Estimates for ideal, clean interfaces

[surrogate r2SCAN+rVV10] Pm-3m TiRu(100) deposited on P4/mmm TiAl(001): work of interfacial separation = 5.22 J m⁻²
[surrogate r2SCAN+rVV10] P2_1/m Pt6Si5(001) deposited on Pm-3n Mo3Ge(111): work of interfacial separation = 4.31 J m⁻²
[surrogate r2SCAN+rVV10] P6_3/mmc Cr2AlC(10-10) deposited on R3m BaTiO3(11-20) (remark: this method failed a lab check: work of separation): work of interfacial separation = 1.12 J m⁻²
[surrogate r2SCAN+rVV10] C2221 Y3TaO7(110) on P63/mmc Sc2O2S(0001): work of interfacial separation = 2.13 J m⁻²
[surrogate r2SCAN+rVV10] R-3m HgIn(01-12) on Cmcm YSi(010): work of interfacial separation = 1.63 J m⁻²
[surrogate r2SCAN+rVV10] Fm-3m Au(100) deposited on F-43m CdS(100) (remark: this method failed a lab check: work of separation): work of interfacial separation = 1.11 J m⁻²
[surrogate r2SCAN+rVV10] I4/m Ga2Te5(101) deposited on Cmce KO(010): work of interfacial separation = 0.46 J m⁻²
[surrogate r2SCAN+rVV10] Fd-3m Ge(111) deposited on Fm-3m Rb2Te(111): work of interfacial separation = 0.5 J m⁻²
[surrogate r2SCAN+rVV10] I4/mmm Pa(110) on F-43m GaAs(100) (remark: this method failed a lab check: work of separation): work of interfacial separation = 3.13 J m⁻²
[surrogate r2SCAN+rVV10] P6_3/mmc CrSb(0001) deposited on Fm-3m PbS(110) (remark: this method failed a lab check: work of separation): work of interfacial separation = 1.18 J m⁻²
[surrogate r2SCAN+rVV10] Pmmn Ag3Sn(100) deposited on Pbcn Mo2C(101): work of interfacial separation = 2.6 J m⁻²
[surrogate r2SCAN+rVV10] P4_2/mnm MgSb2O6(100) deposited on Fm-3m BaSe(100): work of interfacial separation = 0.79 J m⁻²
[surrogate r2SCAN+rVV10] I4/mmm HfH2(101) deposited on P6/mmm AlB2(10-11): work of interfacial separation = 2.88 J m⁻²
[surrogate r2SCAN+rVV10] Pd-ended PdCoO2(0001) with a Sr(111) overlayer (remark: this method has passed no lab check, and failed one on pairs that react): work of separation (WoS) = 2.93 J m⁻²
[surrogate r2SCAN+rVV10] Fm-3m K2O(111) on R-3m Ca2AsI(0001): work of interfacial separation = 0.26 J m⁻²
[surrogate r2SCAN+rVV10] LaScO3(001) with an Y(0001) overlayer (remark: this method failed a lab check: a work of adhesion's change between two substrates): work of separation (WoS) = 1.97 J m⁻²
[surrogate r2SCAN+rVV10] I4/mmm Y2BiO2(001) on Pnma Sb2S3(101) (remark: this method failed a lab check: work of separation): work of interfacial separation = 1.98 J m⁻²
[surrogate r2SCAN+rVV10] Fm-3m HoS(100) deposited on F-43m InP(100) (remark: this method failed a lab check: work of separation): work of interfacial separation = 1.11 J m⁻²
[surrogate r2SCAN+rVV10] Im-3m Li(100) deposited on Pm-3m CuAu3(111): work of interfacial separation = 2.3 J m⁻²
[surrogate r2SCAN+rVV10] Pmmn TaNi3(001) on Pm-3m ScPt3(111): work of interfacial separation = 4.21 J m⁻²
[surrogate r2SCAN+rVV10] F-43m GaSb(110) deposited on Ia-3 Ho2O3(110): work of interfacial separation = 0.51 J m⁻²
[surrogate r2SCAN+rVV10] Cmcm MgTi2O5(001) deposited on C2/m MgV2O6(001): work of interfacial separation = 0.91 J m⁻²
[surrogate r2SCAN+rVV10] Pnma HfSi(001) on P-6m2 MoP(10-10): work of interfacial separation = 2.61 J m⁻²
[surrogate r2SCAN+rVV10] Fm-3m Co(111) on C2/m MgV2O6(001) (remark: this method failed a lab check: work of separation): work of interfacial separation = 1.38 J m⁻²